Estimates, from a fitted model

ML-estimated ion-clamped dielectric constant
Na2In2RuSe6 (Cc): 6.5
Nd2MgGeO6: 4.02
AsIn$_4$S$_2$: 11.2
La$_2$MnO$_6$Zn: 5.4
AlAs$_{0.9}$P$_{0.1}$: 8.0
B$_2$BaTe$_4$: 6.9
Cd3Ga6Pd2S14: 5.8
RbCdI3: 4.01
Al$_{0.64}$In$_{0.13}$Ga$_{0.23}$O$_{0.02}$N$_{0.98}$: 4.51
Ge2Bi2S4Se: 13.5
Ga$_2$S$_{0.04}$Se$_{2.96}$: 6.7
MgS$_4$Tm$_2$: 4.89
Pr2Cu2S5: 8.8
V$_{1.9}$P$_{0.1}$O$_3$: 7.2
Cr$_2$Mg$_2$Se$_8$Zn$_3$: 6.8
AgAs$_2$CaDy: 11.4
KMnNaO$_2$: 3.10
BaCu3Ti4S12: 11.7
Ho6Ta8O49: 3.48
AlS$_2$Tl: 6.0
Ge2Bi2Te4S: 29.4
ordered MgZnGa$_6$O$_{11}$: 3.42
Ca$_2$F$_{11}$FeHg$_2$: 2.44
ordered Al$_{0.2}$Ga$_{0.8}$Sb$_{0.4}$As$_{0.6}$: 11.7
AlNdO$_5$Si: 3.30
Tl3SbO3: 6.5
GdMn2Se5: 10.6
EuMnS$_2$: 6.5
Ga$_3$H$_8$Mn$_2$N$_7$: 3.60
LiZn$_{0.75}$Co$_{0.25}$PO$_4$: 2.66
Cd$_2$Li$_2$Te$_3$: 6.6
Br$_{16}$Ca$_3$Pd$_2$Tl$_6$: 4.20